A fitted model's guesses for materials that may not exist:

| Compound | Space group | Case | Functional | Remark | (0/+) charge transition level above the VBM [eV] |
|---|---|---|---|---|---|
| YMo2SbO9 | #15 | Zn_Y defect | ML-r²SCAN with HSE06 band edges | further charges may be stable | 0.8 |
| Hf7ZrO16 | #2 | I_O defect | ML-DFT-HSE06 | further charges may be stable | 4.6 |
| ScTaO4 | P2/c | S on O's site | ML-r²SCAN with HSE06 band edges | further charges may be stable | 1.8 |
| C3H3O2Br | #36 | H_i defect | ML-DFT-HSE06 | further charges may be stable | 2.3 |
| Sr2DyNbO6 | P21/c | W on Nb's site | ML-DFT-HSE06 | further charges may be stable; 4f levels left out | 3.9 |
| Ba3SbN | #194 | O_N defect | ML-DFT-HSE06 | further charges may be stable | 1.4 |
| Al2SbAs | #122 | Gd_Al defect | ML-r²SCAN+rVV10 with HSE06 band edges | further charges may be stable; 4f levels left out | 0.0 |
| AgBiMo2O8 | #119 | Mo_i defect | ML-DFT-HSE06 | further charges may be stable | 2.6 |